Table 1. Selected properties of Rb$_{3}$Be$_{2}$F$_{7}$. ML-estimated band-gap energy: 9.99 eV
Table 1. Selected properties of Ca$_{0.7}$Ba$_{0.3}$Te. ML-estimated band-gap energy: 3.29 eV
Table 1. Selected properties of Bi$_{2}$InSe$_{4}$Cl. ML-estimated band-gap energy: 1.10 eV
Table 1. Selected properties of LiTa3(OsO6)2. ML-estimated band-gap energy: 1.52 eV